Values estimated by a neural network.

ML-r2SCAN+rVV10 predicts that non-crystalline SiO₂–Al₂O₃–MgO (88 mol% SiO₂, 4.7 mol% Al₂O₃, 7.3 mol% MgO) (remark: a learned potential made the glass) has a formation energy per atom of -2.98 eV atom⁻¹. ML-r2SCAN+rVV10 predicts that non-crystalline Si₀.₆₃Hf₀.₃₇O₀.₈₂N₀.₇₉ (remark: a learned potential made the glass) has a formation energy per atom of -2.22 eV atom⁻¹.